Learned estimates of DFT results for possibly hypothetical materials (not calculations):

We ran ML-r²SCAN on a (10-10) slab of NdAuLa (space group P63/mmc) and found that its surface energy per unit area is 0.9 J/m2.

When a (0 2 1) slab of Ni7MnP16O48 (space group C2/m) is calculated with ML-r2SCAN+U, the surface energy per unit area is 0.8 J/m2.

We ran ML-r²SCAN on a (0 1 0) slab of Cu2P8Pd3Ru12Au (space group Pmmm) and found that its surface energy per unit area is 1.4 J/m2.

We ran ML-r2SCAN+rVV10 on the (110) surface of SrAlSb2 (space group C2/c) and found that its surface energy per unit area is 0.5 J/m2.